Al(100) on top of GaP(111)B by ML-r2SCAN+rVV10 with HSE06 band edges (remark: this method failed a lab check) → Schottky barrier Φn 1.4 eV
RbSm(CO3)2 in C2/c by ML-r²SCAN → ion-clamped dielectric constant (r²SCAN) 2.7
CsNdMgSe3 in Cmcm by ML-r2SCAN+rVV10 → average electron effective mass 0.7 m0
KNaYF5 in Pm by ML-r²SCAN → average electron effective mass 0.6 m0
BaAuSn in F-43m, (1 0 0) facet by ML-r²SCAN → surface energy per unit area 0.4 J/m^2
Ba2SnUO6 in P2_1/c, (0 0 1) facet by ML-r²SCAN → surface energy per unit area 0.6 J/m^2
monolayer MoSi2N4 on HfSiS by ML-r2SCAN+rVV10 → rigid work of separation 0.3 J/m^2
Ag3SbS4 in I-42m, V(Ag) center by ML-r2SCAN with HSE06 band edges (remark: further charges may be stable) → (0/1-) acceptor level above the valence band 0.1 eV
single-layer PtS2 on a TaN(100) electrode by ML-r2SCAN+rVV10 → rigid work of separation 2.9 J/m^2
Na2MgSi5O12 clinopyroxene, V(Na) center by ML-HSE06 (remark: further charges may be stable) → (0/1-) acceptor level above the valence band 0.9 eV
Na2CdCl4 in Pbam by ML-r2SCAN+rVV10 → modulus of elasticity in shear 13 GPa
C7H8MnO7 in P3_221 by ML-HSE06 → high-frequency dielectric constant ε∞ 2.6